Rough figures, taken from calculations and perturbed at random

With approximate HSE06, we obtain for an extra, interstitial H atom beside La substituting for Hf in Hf0.5Zr0.5O2 in hafnia's polar orthorhombic form, with Hf and Zr in alternate (001) planes a transition level above valence band (+1/0) of 0.53 eV.
Calculations on an O interstitial beside N replacing a Si atom in diamond cubic Si [Fd-3m] with approximate HSE06 yield a complex binding energy for total charge +1 of 0.56 eV.
Calculations on Si on In's site next to Zn on In's site in c-In2O3 with approximate HSE06 (remark: the host may rearrange around Si_In–Zn_In(+2); the host may rearrange around Zn_In(+1)) yield a binding energy (positive if they attract) (Fermi level at the host's own trapped hole's level) of 0.85 eV.
Calculations on a vacancy on the N sublattice adjacent to one C atom in place of a host N atom in BN [F-43m] with approximate HSE06 (remark: C_N–v_N can rearrange into a lower defect) yield a ε(-1/-2) referenced to the valence band edge of 5.09 eV.